Estimated by a model fitted to DFT

Task: estimate the ML-HSE06 hybrid DFT result for N migration by the interstitial mechanism in HfO2 in P21/c (monoclinic, charge +1).
Answer: migration barrier 2.59 eV